# Learned estimates of DFT results for possibly hypothetical materials (not calculations)

We ran ML-DFT-r2SCAN on ScLa on amorphous Al2O3 (remark: a learned potential made the glass; this method failed a lab check) and found that its effective work function is 3.42 eV.

When largely disordered PbTi on amorphous ZrO2 is calculated with ML-DFT-r2SCAN (remark: a learned potential made the glass; this method failed a lab check), the effective work function is 3.74 eV.

We ran ML-DFT-r2SCAN on amorphous Al2O3 with a crystalline N metal gate (remark: a learned potential made the glass; this method failed a lab check) and found that its effective work function is 4.32 eV.

When amorphous HfSiO4 with a WTi metal gate is calculated with ML-DFT-r2SCAN (remark: a learned potential made the glass; this method failed a lab check), the effective work function is 4.00 eV.

When amorphous HfO2 with a crystalline Ni3Pt metal gate is calculated with ML-DFT-r2SCAN (remark: a learned potential made the glass; this method failed a lab check), the effective work function is 4.77 eV.

When IrMg on amorphous HfSiO4 is calculated with ML-DFT-r2SCAN (remark: a learned potential made the glass; this method failed a lab check), the effective work function is 3.79 eV.

We ran ML-DFT-r2SCAN on Cd3Ta on amorphous Al2O3 (remark: a learned potential made the glass; this method failed a lab check) and found that its effective work function is 3.84 eV.

When amorphous SiO2 with a largely disordered AuTi metal gate is calculated with ML-DFT-r2SCAN (remark: a learned potential made the glass; this method failed a lab check), the effective work function is 4.03 eV.

When amorphous ZrO2 with a crystalline BiN metal gate is calculated with ML-DFT-r2SCAN (remark: a learned potential made the glass; this method failed a lab check), the effective work function is 4.13 eV.

When amorphous Al2O3 with a crystalline NbPt metal gate, with 4.5 interfacial O atoms per nm² is calculated with ML-DFT-r2SCAN (remark: a learned potential made the glass; this method failed a lab check), the effective work function is 4.79 eV.

When amorphous HfSiO4 with a CrZn metal gate is calculated with ML-DFT-r2SCAN (remark: a learned potential made the glass; this method failed a lab check), the effective work function is 4.07 eV.

We ran ML-DFT-r2SCAN on amorphous SiO2 with a PdTi metal gate (remark: a learned potential made the glass; this method failed a lab check) and found that its effective work function is 4.10 eV.

When amorphous Al2O3 with a crystalline TaVN2 metal gate, with 7 interfacial O atoms per nm² is calculated with ML-DFT-r2SCAN (remark: a learned potential made the glass; this method failed a lab check), the effective work function is 5.75 eV.

When amorphous Al2O3 with a crystalline Rh3Pd metal gate, with 7 interfacial O atoms per nm² is calculated with ML-DFT-r2SCAN (remark: a learned potential made the glass; this method failed a lab check), the effective work function is 6.41 eV.

We ran ML-DFT-r2SCAN on amorphous ZrO2 with an In3Pt metal gate (remark: a learned potential made the glass; this method failed a lab check) and found that its effective work function is 4.00 eV.